Cl$_6$Cs$_2$Rb$_3$Tl (C2/m, no. 12) was studied in ML-r²SCAN+rVV10, where its hole mass equals 7.1 m_e.

Within ML-r2SCAN, InS$_2$Sc (P6$_3$/mmc, no. 194) is found to have a hole mass of 0.33 m_e.

BiHg$_2$K$_3$O$_6$ (C2/m, no. 12) was studied in ML-r²SCAN+rVV10, without spin-orbit coupling, averaged at 300 K, over all directions, where its mean hole mass equals 3.5 mₑ.

Within ML-r2SCAN, Hf$_2$O$_8$SiTh (I$\bar{4}$2m, no. 121) is found to have a hole mass of 2.61 m_e.

BaCa$_2$H$_3$I$_3$O$_3$ (Pbcm, no. 57) was studied in ML-r²SCAN+rVV10, where its hole mass equals 1.44 m_e.

Cd$_2$IrK$_2$O$_6$ (Pnma, no. 62) was studied in ML-r2SCAN, where its hole mass equals 4.9 m_e.

Within ML-r²SCAN+rVV10, CsHgSbSe$_3$ (Cmc2$_1$, no. 36) is found to have a hole mass of 0.90 m_e.

Within ML-r²SCAN+rVV10, Cl$_2$HSc (P4/nnc, no. 126) is found to have a hole mass of 1.21 m_e.

Within ML-r²SCAN+rVV10, Br$_4$HgK$_2$ (Cmc2$_1$, no. 36) is found to have a hole mass of 1.94 m_e.

MnO$_4$Tc$_2$ (I4$_1$/a, no. 88) was studied in ML-r²SCAN+U, where its hole mass equals 5.1 m_e.

Within ML-r2SCAN, MnAl2CrN4 (I-4) is found to have a hole mass of 3.00 m_e.

BaSr3Ca2Mo2O12 (R3m) was studied in ML-r2SCAN, where its hole mass equals 3.15 m_e.